{"compound": "Hf5Sn3 contact to SiGe(110)", "method": "ML-r²SCAN with HSE06 band edges", "remark": "this method failed a lab check", "Ec − EF at the interface [eV]": 0.6}
{"compound": "V2Ga5 contact to AlGaAs2(001)", "method": "ML-r²SCAN with HSE06 band edges", "remark": "this method failed a lab check", "Ec − EF at the interface [eV]": 0.9}
{"compound": "TiRu contact to Si(110), with interfacial Ir", "method": "ML-r²SCAN with HSE06 band edges", "remark": "this method failed a lab check", "Ec − EF at the interface [eV]": 0.5}
{"compound": "Mg2Er contact to InP(001)", "method": "ML-r²SCAN with HSE06 band edges", "remark": "this method failed a lab check; 4f levels left out", "Ec − EF at the interface [eV]": 0.0}
{"compound": "Mg contact to c-BN(110)", "method": "ML-r²SCAN with HSE06 band edges", "remark": "this method failed a lab check", "Ec − EF at the interface [eV]": 2.5}
{"compound": "Ir contact to 4H-SiC(0001)", "method": "ML-r²SCAN with HSE06 band edges", "remark": "this method failed a lab check", "Ec − EF at the interface [eV]": 2.2}
{"compound": "Ni4B3 contact to ZnO(10-10)", "method": "ML-r²SCAN with HSE06 band edges", "remark": "this method failed a lab check", "Ec − EF at the interface [eV]": -0.1}
{"compound": "RhAs on AlGaN2(10-10)", "method": "ML-r²SCAN with HSE06 band edges", "remark": "this method failed a lab check", "Ec − EF at the interface [eV]": 2.0}
{"compound": "Re contact to AlGaN2(10-10)", "method": "ML-r²SCAN with HSE06 band edges", "remark": "this method failed a lab check", "Ec − EF at the interface [eV]": 1.9}
{"compound": "La3Sn7 contact to AlN(0001)", "method": "ML-r²SCAN with HSE06 band edges", "remark": "this method failed a lab check", "Ec − EF at the interface [eV]": 2.3}
{"compound": "Cu3Se2 contact to 4H-SiC(0001)", "method": "ML-r²SCAN with HSE06 band edges", "remark": "this method failed a lab check", "Ec − EF at the interface [eV]": 1.1}
{"compound": "PdSi on BP(110)", "method": "ML-r²SCAN with HSE06 band edges", "remark": "this method failed a lab check", "Ec − EF at the interface [eV]": 1.4}
{"compound": "Ni on Si(110)", "method": "ML-r²SCAN with HSE06 band edges", "remark": "this method failed a lab check", "Ec − EF at the interface [eV]": 0.5}
{"compound": "PtAl2 contact to c-BN(001)", "method": "ML-r²SCAN with HSE06 band edges", "remark": "this method failed a lab check", "Ec − EF at the interface [eV]": 2.9}
{"compound": "Ni3Sn4 contact to SiGe(110)", "method": "ML-r²SCAN with HSE06 band edges", "remark": "this method failed a lab check", "Ec − EF at the interface [eV]": 0.8}
{"compound": "Ni3Si on H-terminated diamond(001)", "method": "ML-r²SCAN with HSE06 band edges", "remark": "this method failed a lab check", "Ec − EF at the interface [eV]": 4.9}